Estimates from a network trained on simulations:

When a-Se$_{41}$As$_{36}$Sb$_{18}$Ge$_{5}$ is calculated with ML-r2SCAN+D3 (remark: a learned potential made the glass), the E$_{form}$ is 0.0 eV atom⁻¹.
When a-Te$_{68}$Sb$_{18}$Ge$_{14}$ is calculated with ML-r2SCAN+D3 (remark: a learned potential made the glass), the E$_{form}$ is 0.0 eV atom⁻¹.
When a-Te$_{28}$Ge$_{27}$Se$_{26}$Si$_{19}$ is calculated with ML-r2SCAN+D3 (remark: a learned potential made the glass), the E$_{form}$ is -0.1 eV atom⁻¹.
When a-La$_{0.67}$Si$_{0.33}$O$_{1.54}$N$_{0.08}$ is calculated with ML-DFT (r2SCAN) (remark: a learned potential made the glass), the E$_{form}$ is -3.4 eV atom⁻¹.
We ran ML-DFT (r2SCAN) on a-Si$_{0.54}$La$_{0.46}$O$_{1.52}$N$_{0.17}$ (remark: a learned potential made the glass) and found that its E$_{form}$ is -3.1 eV atom⁻¹.
When a-SiO$_{2}$-TiO$_{2}$-Ta$_{2}$O$_{5}$ (molar ratio 54.8:43.7:1.5) is calculated with ML-DFT (r2SCAN) (remark: a learned potential made the glass), the E$_{form}$ is -2.9 eV atom⁻¹.
We ran ML-r2SCAN+D3 on a-Se$_{48}$Sb$_{35}$Te$_{14}$Si$_{3}$ (remark: a learned potential made the glass) and found that its E$_{form}$ is -0.2 eV atom⁻¹.
When a-Si$_{0.58}$Sr$_{0.36}$Ti$_{0.06}$O$_{0.82}$N$_{0.55}$ is calculated with ML-DFT (r2SCAN) (remark: a learned potential made the glass), the E$_{form}$ is -2.3 eV atom⁻¹.
When melt-quenched amorphous aluminum gallium oxynitride (Al<sub>0.74</sub>Ga<sub>0.26</sub>O<sub>1.286</sub>N<sub>0.143</sub>) is calculated with ML-DFT (r2SCAN) (remark: a learned potential made the glass), the E$_{form}$ is -2.7 eV atom⁻¹.
When a-SiO$_{2}$-La$_{2}$O$_{3}$-SrO (molar ratio 63.8:22.7:13.5) is calculated with ML-DFT (r2SCAN) (remark: a learned potential made the glass), the E$_{form}$ is -3.3 eV atom⁻¹.
We ran ML-DFT (r2SCAN) on a-Mg$_{0.64}$Te$_{0.36}$O$_{1.13}$N$_{0.15}$ (remark: a learned potential made the glass) and found that its E$_{form}$ is -2.1 eV atom⁻¹.
When a-S$_{69}$Ge$_{25}$Ga$_{6}$ is calculated with ML-r2SCAN+D3 (remark: a learned potential made the glass), the E$_{form}$ is -0.3 eV atom⁻¹.